Approximate values from a learned model for materials that may not exist:

With ML-r2SCAN+U, we obtain for Mn3ClF5 (Cmmm) a predicted bandgap of 3.6 eV.
Calculations on AlAg3 (Fmmm) with ML-r²SCAN yield a shear modulus of elasticity of 31 GPa.
With ML-r²SCAN, we obtain for VLi2O3 (P-3m1) (remark: without LO-TO splitting) a highest phonon wavenumber at q = 0 (without LO–TO splitting) of 709 cm^-1.
Calculations on CuNi3Pt6Rh2Au4 (R-3m) with ML-r²SCAN yield a shear modulus of elasticity of 63 GPa.
Calculations on RhRuAs (P3m1) with ML-r²SCAN yield a shear modulus of elasticity of 83 GPa.
With ML-r2SCAN+rVV10 with HSE06 band edges, we obtain for monolayer ZrNCl on Os(0001) (remark: this method failed a lab check) an n-type Schottky barrier of 0.4 eV.
Calculations on Sb(Te) in Te (R-3) (Δμ at the growth limit of lowest defect ΔH_f) with ML-r2SCAN+rVV10 with HSE06 band edges (remark: further charges may be stable) yield a midgap formation energy of 0.2 eV.
With ML-r2SCAN+rVV10, we obtain for a (02-21)-oriented VAgO3 surface (R-3) an IP of 6.5 eV.
With an ML model of the study of a defect (r2SCAN, against HSE06's band edges), we obtain for Zn(i) in Y2Ba2O5 (C2/m) (remark: further charges may be stable) a ΔH_f of the defect at E_F = E_VBM + E_g/2 in its most favorable growth limit of 1.2 eV.
With ML-r2SCAN, quasi-harmonic to first order, we obtain for Mg3HgSe4 (P-43m) an α_V/3 at 300 K (r2SCAN) of 5 ppm/K.
Calculations on the In0.1875Ga0.8125As0.625Sb0.375/Ga0.9375Al0.0625As0.4375P0.5625 heterojunction (substrate: AlAs0.4375Sb0.5625(110)) with ML-HSE06 + SOC (remark: this method failed a lab check) yield a ΔE_v (In0.1875Ga0.8125As0.625Sb0.375 relative to Ga0.9375Al0.0625As0.4375P0.5625) of 0.3 eV.
Calculations on SrNaTeF (P4/nmm) with ML-r2SCAN+rVV10 yield an average electron effective mass of 0.4 m_e.
Calculations on the cubic Ir(110)/CsCl-type NdCd(110) interface with ML-r2SCAN+rVV10 (remark: this method failed a lab check) yield a work of interfacial separation of 4.4 J/m2.
With ML-HSE06 + SOC, we obtain for the Ga0.625Al0.375As/Zn0.5625Hg0.4375S heterojunction (substrate: Si0.25Ge0.75(001)) (remark: this method failed a lab check) a ΔE_v (Al0.375Ga0.625As relative to Hg0.4375Zn0.5625S) of 0.9 eV.
Calculations on the tetragonal Bi2O2Te(103)/orthorhombic Sr2Ta2O7(010) interface with ML-r2SCAN+rVV10 (remark: this method failed a lab check) yield a work of interfacial separation of 0.6 J/m2.
With ML-r2SCAN+rVV10, we obtain for UBa2RbS5 (Immm) a ΔH_f of -2.0 eV per atom.
Calculations on Ca(Ge) in ZnAg2GeS4 (I-4) with ML-HSE (remark: further charges may be stable) yield a transition level ε(0/−) measured from the VBM of 0.6 eV.
With ML-r²SCAN, we obtain for Tl3Zr on amorphous HfO2 (remark: a learned potential made the glass) a W_sep (unrelaxed) of 1.0 J/m2.
With ML-r2SCAN on a learned potential's paths, we obtain for silicon diffusing interstitially in PtMgSi3 (I4mm) (path: the easiest) a diffusion energy barrier of 0.3 eV.
With ML-r²SCAN, we obtain for GaPt4La2P3 (R3c) a plasma energy of 3.4 eV.
Calculations on neutral Vac(O) in MgLa2GeO6 (P21/c) (oxygen chemical potential at its upper limit) with ML-r²SCAN yield an E_form of 5.7 eV.
With ML-r2SCAN with HSE06 band edges, we obtain for a MgGa2/AlGaN2(000-1) Schottky junction (remark: this method failed a lab check) an n-type Schottky barrier of 1.3 eV.
Calculations on Nb2Pt3 (Immm) with ML-r2SCAN+rVV10 yield a bulk elastic modulus of 266 GPa.
Calculations on a Bi3Ru electrode on SiO2 with ML-r²SCAN (remark: a learned potential made the glass; this method failed a lab check) yield an effective work function (EWF) of 4.0 eV.